Machine-learning estimates, not calculations

Formula & Theory & Remark & Work of separation W$_{sep}$ [J/m^2] \\
\hline
Hf$_3$Si$_2$(110) grown on Cu$_6$Sn$_5$(100) & estimated r²SCAN+rVV10 & - & 3.54 \\
Cu$_3$Au(111) in contact with Mo$_2$B(101) & estimated r²SCAN+rVV10 & this method has passed no lab check, and failed one on pairs that react & 3.49 \\
Fm-3m ScS(100) on R-3m Ba2NF(10-14) & estimated r²SCAN+rVV10 & this method failed a lab check: work of separation & 0.87 \\
Na(110) in contact with NaF(001) & estimated r²SCAN+rVV10 & this method failed a lab check: a work of adhesion's change between two substrates & 0.22 \\
CdP$_2$(100) grown on MgIn$_2$S$_4$(100) & estimated r²SCAN+rVV10 & - & 0.75 \\
P63/mmc Ti(10-11) on Fd-3m YRh2(110) & estimated r²SCAN+rVV10 & - & 4.79 \\
ZnGa$_2$Se$_4$(001) grown on Cu$_2$CdSnS$_4$(001) & estimated r²SCAN+rVV10 & - & 0.94 \\
Y$_3$Ge$_4$(001) grown on Ru$_5$Si$_3$(110) & estimated r²SCAN+rVV10 & - & 3.65 \\
WTe$_2$(001) grown on LaCu$_2$(10$\bar{1}$1) & estimated r²SCAN+rVV10 & - & 1.12 \\
CuAl$_2$(101) grown on ThN(100) & estimated r²SCAN+rVV10 & - & 1.97 \\
LaRh(010) grown on Ir$_3$Si$_4$(100) & estimated r²SCAN+rVV10 & - & 2.84 \\
Ca(111) in contact with ε-TaN-structured TaN(10$\bar{1}$1) & estimated r²SCAN+rVV10 & this method has passed no lab check, and failed one on pairs that react & 2.28 \\
CuTe(001) grown on ZrSiO$_4$(100) & estimated r²SCAN+rVV10 & this method failed a lab check: work of separation & 0.28 \\
PtGe(011) grown on CoPt(100) & estimated r²SCAN+rVV10 & - & 3.03 \\
R32 Ni3Se2(11-20) on Im-3m Nb(110) & estimated r²SCAN+rVV10 & - & 4.23 \\
fcc Co(100) grown on Hf$_2$Si(001) & estimated r²SCAN+rVV10 & - & 4.31 \\
RbTbSe$_2$(10$\bar{1}$4) grown on SrMg$_2$Bi$_2$(0001) & estimated r²SCAN+rVV10 & - & 0.67 \\
Fm-3m Au(110) on Pm-3m LaZn(100) & estimated r²SCAN+rVV10 & - & 3.38 \\
NbTe$_4$(100) grown on BaAg$_2$(011) & estimated r²SCAN+rVV10 & - & 1.15 \\
LaCuO$_2$(01$\bar{1}$2) grown on BaMg$_2$Bi$_2$(10$\bar{1}$1) & estimated r²SCAN+rVV10 & - & 0.78 \\
K$_2$Te(111) grown on LuPO$_4$(110) & estimated r²SCAN+rVV10 & - & 0.53 \\
Ru$_7$B$_3$(0001) grown on NbSb$_2$(10$\bar{1}$) & estimated r²SCAN+rVV10 & - & 2.87 \\
SmSI(0001) grown on KTbS$_2$(0001) & estimated r²SCAN+rVV10 & - & 0.24 \\
P-3m1 Ta2C(0001) on Pnna SnWO4(010) & estimated r²SCAN+rVV10 & this method failed a lab check: work of separation & 1.63 \\